# A fitted model's guesses for materials that may not exist

compound	space group	theory	small-sphere absorption in water over the 700–1350 nm range [μm²/μm³]
plutonium sesquicarbide	I-43d	ML-r²SCAN	6.08
Zr4V5Mo3	P-6m2	ML-r²SCAN	3.37